Approximate values from a learned model (not first-principles results)

ML-r2SCAN+rVV10 run on Co2MoHfSi2 (P2_1/m, no. 11), (3 0 -1)-oriented surface finished: surface energy = 2.9 J/m2